Machine-learning estimates, not calculations

A complex of Y substituting for Mo and Cu at an interstitial site at nearest-neighbour separation in 2H-MoS2 was studied in ML-predicted HSE06, where its binding energy (Fermi level at the conduction band's bottom) equals 0.76 eV.

Substitutional As on the Y sublattice next to Mg substituting for Y in bixbyite Y2O3 was studied in ML-predicted HSE06 (remark: shallow levels aren't counted), where its +1/-1 ionization level above the VBM equals 2.99 eV.

A nearest-neighbor pair of As in place of one O atom and Al on the Zr site in ZrSiO4 (space group I41/amd) was studied in surrogate HSE06, where its binding energy evaluated at mid-gap equals 0.66 eV.

Within estimated HSE06, a vacancy left by a missing O atom next to Li substituting for Ge in rutile GeO2 is found to have a pair binding energy at total charge +1 of 2.09 eV.